Task: estimate the ML-HSE06+SOC result for the InGaP (In content 50%)/InGaP (In content 75%) interface, coherently strained to (110)-oriented GaAs (remark: this method failed a lab check).
Answer: hole barrier from the first layer into the second -0.14 eV

Q: What does ML-HSE06+SOC give for In0.8125Ga0.1875P/In0.9375Ga0.0625P on InP(110) (remark: this method failed a lab check)?
A: The hole barrier from the first layer into the second is 0.04 eV.

Q: What does ML-HSE06+SOC give for In0.75Al0.25As/AlAs on GaSb(001) (remark: this method failed a lab check)?
A: The hole barrier from the first layer into the second is 0.12 eV.

Task: estimate the ML-HSE06+SOC result for the HgCdSe (Hg content 56.25%)/AlSb interface, coherently strained to (110)-oriented GaSb (remark: this method failed a lab check).
Answer: hole barrier from the first layer into the second -0.69 eV